Crystal & Symmetry & System & Method & Remark & Result \\
\hline
60.8SiO$_2$·36.1CaO·3.1Al$_2$O$_3$ glass & - & - & ML-r2SCAN & a learned potential made the glass & static dielectric constant 7.33 \\
PdAs$_2$ on top of Si(110) & - & - & ML-r²SCAN with HSE06 band edges & this method failed a lab check & electron barrier 0.60 eV \\
Zr7B8N3 & R3m & (01-18) surface & ML-r2SCAN & - & work function 3.48 eV \\
ZnGa2Te2Se2 & P1 & - & ML-r²SCAN+rVV10 & without LO-TO splitting & highest zone-center phonon frequency 241 cm⁻¹ \\
Nd2VAsO8 & I41/a & - & ML-r2SCAN & - & bulk modulus 148 GPa \\
69Nb$_2$O$_5$·31Bi$_2$O$_3$ glass & - & - & ML-r²SCAN+rVV10 & a learned potential made the glass & formation energy -2.50 eV/atom \\
InMnN$_5$Zr$_2$ & Cm & - & ML-r2SCAN & - & formation energy -0.93 eV per atom \\
F$_6$LiTl$_2$Zn & P4/mnc & - & ML-HSE06 & - & estimated band gap 0.86 eV \\
AsAu$_8$Cu & P$\bar{3}$1m & neutral Cu vacancy, Cu-rich conditions & ML-r2SCAN & - & formation energy 0.22 eV \\
Sn8Te3 & R-3m & - & ML-rev-vdW-DF2 & - & formation energy -0.10 eV per atom \\
TaNi2Ga on CdSe(0001) & - & - & ML-r2SCAN & - & interface energy 0.63 J/m² \\
I$_6$PbTl$_4$ & Pbam & - & ML-r²SCAN and r²SCAN+rVV10 & - & electronic permittivity 6.16 \\
Ge$_2$Te$_3$ & P1 & ($\bar{1}$ 3 2)-oriented surface, from the bulk band edges & ML-r²SCAN+rVV10 & - & ionization potential 5.26 eV \\
Hf2FeCo2NiSn2 & I4/mmm & - & ML-r2SCAN & - & bulk modulus 156 GPa \\
BaYAgTe2O & Cmcm & at 300 K & ML-r²SCAN+rVV10 & - & isotopically pure lattice thermal conductivity 1.87 W/(m K) \\
BiCd$_2$La$_5$ & I4/mcm & - & ML-r2SCAN & - & formation energy -0.50 eV per atom \\
47ZnO·38SiO$_2$·15WO$_3$ glass & - & - & ML-r²SCAN with HSE06's shift & a learned potential made the glass; this method failed a lab check & estimated Tauc gap 4.47 eV \\
60.4SiO$_2$·18.3Al$_2$O$_3$·21.3TiO$_2$ glass & - & - & ML-r2SCAN & a learned potential made the glass & static dielectric constant 6.44 \\
AsLaNRh & P4/nmm & (0 0 1)-oriented surface & an ML model of the study of adsorption in HSE06+D4 (starting from r²SCAN's structures) & - & adsorption energy of N by HSE06+D4 0.72 eV \\
Fe$_2$Hf$_3$ & P4/mmm & - & ML-r2SCAN & - & plasma frequency 3.14 eV \\
Zn3UN4 & Pmn21 & U on Zn's site & ML-r²SCAN with HSE06 band edges & further charges may be stable & transition level above valence band (0/-1) 2.42 eV \\
Al$_2$B$_2$BaO$_7$ & R32 & (10$\bar{1}$4)-oriented surface, from the bulk band edges & ML-r2SCAN & - & ionization potential 6.70 eV \\
P$_2$S$_5$ & Fdd2 & (1 0 0)-oriented surface, from the bulk band edges & ML-r²SCAN+rVV10 & - & ionization potential 6.64 eV \\
HfNb2O7 & C2/c & - & ML-r²SCANh & - & electronic permittivity 4.77 \\
Mg2Zr3Sc12P3 & P21/m & - & ML-PBEsol & - & formation energy -0.48 eV per atom \\
ZnTe(110) (F$\bar{4}$3m)/CuGaO$_2$(11$\bar{2}$0) (R$\bar{3}$m) junction & - & - & ML-r²SCAN+rVV10 with HSE06 band edges & - & valence offset (film less substrate) 0.67 eV \\
Ca$_2$MoNbO$_6$ & P2$_1$/c & - & ML-r²SCANh & - & electronic permittivity 5.54 \\
β-(In$_{0.125}$Ga$_{0.875}$)$_2$O$_3$/β-Al$_{0.75}$In$_{0.5}$Ga$_{0.75}$O$_3$ heterojunction on a (010) β-Al$_{0.75}$Ga$_{1.25}$O$_3$ substrate & - & - & an ML model of a dielectric-dependent hybrid+SOC & this method failed a lab check & hole barrier from the first layer into the second -0.09 eV \\
Sn3Cr on amorphous ZrO2 & - & - & ML-r2SCAN & a learned potential made the glass & unrelaxed work of separation 0.60 J/m² \\
Br$_3$PdTl & Ibam & - & ML-r²SCAN+rVV10 & - & mean electron effective mass 0.96 electron masses \\
AuTl–ZrO$_2$ interface & - & - & ML-r2SCAN & a learned potential made the glass; this method failed a lab check & effective work function 4.07 eV \\
Ca$_{75}$Mo$_{12}$Ni$_3$N$_{10}$ glass & - & - & ML-r2SCAN & a learned potential made the glass; the modulus is about 15% above a fully relaxed glass's & Young's modulus 22.2 GPa \\